ML estimates.

| Compound | Theory | Remark | Electron injection barrier [eV] |
|---|---|---|---|
| Im-3m cesium(111)/R-3m bismuth telluride (0001) contact | ML-r2SCAN+rVV10 with HSE06 band edges | this method failed a lab check | -0.95 |
| Fm-3m palladium(110)/Pbam lead zirconate (011) contact | ML-r2SCAN+rVV10 with HSE06 band edges | this method failed a lab check | 1.85 |